Estimated by a model fitted to DFT

I-42d ZnGeP2(100) on P4/nmm BiOF(001); ML-estimated r2SCAN+rVV10; work of separation 0.36 J/m^2
LaCd (100) [Pm-3m]/W (110) [Im-3m] interface; ML-estimated r2SCAN+rVV10; work of separation 2.89 J/m^2
Pnnm Zr2Se(010) on P63/mmc Tc(0001); ML-estimated r2SCAN+rVV10; work of separation 3.61 J/m^2
P-6m2 ZrTe(11-20) on Fm-3m Rh(100); ML-estimated r2SCAN+rVV10; work of separation 3.46 J/m^2
ZrTe3 (001) [P21/m]/V3B2 (110) [P4/mbm] interface; ML-estimated r2SCAN+rVV10; work of separation 2.71 J/m^2
Cmcm BaZnOS(010) on F-43m InP(100); ML-estimated r2SCAN+rVV10; work of separation 0.5 J/m^2
PtCoO2 (01-12) [R-3m]/NbRh3 (110) [Pm-3m] interface; ML-estimated r2SCAN+rVV10; work of separation 3.12 J/m^2
C (0001) [P63/mmc]/InTe (111) [Fm-3m] interface; ML-estimated r2SCAN+rVV10; work of separation 0.3 J/m^2
P-6m2 ZrTe(10-11) on P-6m2 MoC(10-10); ML-estimated r2SCAN+rVV10; work of separation 3.24 J/m^2
MnPt (001) [P4/mmm]/CrB (111) [Cmcm] interface; ML-estimated r2SCAN+rVV10; work of separation 3.96 J/m^2
I4/m Nb4N5(100) on Fm-3m GeTe(100); ML-estimated r2SCAN+rVV10 (remark: this method failed a lab check: work of separation); work of separation 1.17 J/m^2
Pnma BaSi2O5(100) on P-3m1 Pr2O2S(0001); ML-estimated r2SCAN+rVV10; work of separation 0.46 J/m^2
C (100) [Fd-3m]/BaAgP (10-10) [P63/mmc] interface; ML-estimated r2SCAN+rVV10; work of separation 1.18 J/m^2
DyH2 (110) [Fm-3m]/Zn3Mo2O9 (001) [P21/m] interface; ML-estimated r2SCAN+rVV10 (remark: this method failed a lab check: work of separation); work of separation 1.82 J/m^2
Rh(001) on TaN(10−10) (tungsten carbide structure); ML-estimated r2SCAN+rVV10 (remark: this method has passed no lab check, and failed one on pairs that react); work of separation 3.19 J/m^2
Cu (110) [Fm-3m]/Ti2C (110) [Fd-3m] interface; ML-estimated r2SCAN+rVV10; work of separation 4.06 J/m^2
Fd-3m YPt2(110) on Fm-3m CaF2(110); ML-estimated r2SCAN+rVV10 (remark: this method failed a lab check: work of separation); work of separation 0.98 J/m^2
Ti3AlC (100) [Pm-3m]/PdAs2 (110) [Pa-3] interface; ML-estimated r2SCAN+rVV10; work of separation 2.77 J/m^2
NbRu (111) [P4/mmm]/TiW (100) [Fd-3m] [bcc (100)] interface; ML-estimated r2SCAN+rVV10; work of separation 5.45 J/m^2
TiGa3 (001) [I4/mmm]/Ti2InN (0001) [P63/mmc] interface; ML-estimated r2SCAN+rVV10; work of separation 4.31 J/m^2
CuCl (110) [F-43m]/Cu2HgGeS4 (110) [I-42m] interface; ML-estimated r2SCAN+rVV10; work of separation 0.64 J/m^2
Rh (001) deposited on Si-terminated La2SiO5 (010); ML-estimated r2SCAN+rVV10 (remark: this method failed a lab check: a work of adhesion's change between two substrates); work of separation 1.18 J/m^2
Tc (0001) [P63/mmc]/Li2PdO2 (001) [Immm] interface; ML-estimated r2SCAN+rVV10 (remark: this method failed a lab check: work of separation); work of separation 1.23 J/m^2
Pd4Se (001) [P-421c]/Ar (111) [Fm-3m] interface; ML-estimated r2SCAN+rVV10 (remark: this method failed a lab check: work of separation); work of separation 0.22 J/m^2